Estimates from a network trained on simulations for materials that may not exist:

ML-r2SCAN+rVV10 gives non-crystalline Si23Ge10.3O66.7 (remark: a learned potential made the glass) a modulus of elasticity in tension of 60 GPa.